Estimates from a network trained on simulations for materials that may not exist (not calculations)

* LaMnF6 in P-1: ML-r²SCAN+U elastic shear modulus 28 GPa
* InAsP (62.5% P)/AlAsSb (37.5% Sb) heterojunction on a (001) InP substrate: ML-HSE06 + SOC (remark: this method failed a lab check) CBO (AlAs0.625Sb0.375 − InAs0.375P0.625) 0.7 eV